Predictions of a model fitted to DFT for possibly hypothetical materials (not first-principles results)

RuB₂(110)/HfPdSn(110) was studied in ML-r²SCAN+rVV10 with HSE06 band edges (remark: this method failed a lab check), where its Schottky barrier Φ_n equals 0.12 eV.